According to ML-r2SCAN, Al3Ge3Y (Cmc21) has a room-temperature resistivity of 60 μΩ·cm. At the ML-r2SCAN+rVV10 level, Bi15Gd10O10Sr12Yb8 (Pmma) shows a plasma frequency of 0.7 eV. At the ML-r2SCAN level, Sr3RhGa3 (C2/m) shows a ΔH_f of -0.5 eV atom⁻¹. According to ML-r2SCAN+U, CaCrLaO6Ti (P21) has a bulk elastic modulus of 189 GPa. At the ML-r2SCAN+rVV10 level, amorphous Zn38As24Sn21Si17 oxide (remark: a learned potential made the glass) shows a formation energy relative to the pure elements of -1.9 eV atom⁻¹. At the ML-r2SCAN level, K in the Au matrix (T = 500 K) shows a free energy change per solute atom on segregation from the bulk to grain boundaries of -1.0 eV. At the ML-r2SCAN level, a-Si0.53Ti0.37Y0.1Ox (remark: a learned potential made the glass) shows an estimated E_g including tail states of 3.2 eV. At the ML-r2SCAN+U+rVV10 and HSE06 level, MnTa2F12 (P-1) shows a static dielectric constant of 5.6.